formula, space group, theory, plasma frequency [eV]
intermetallic TiNi4Cu, F-43m, ML-r2SCAN, 3.58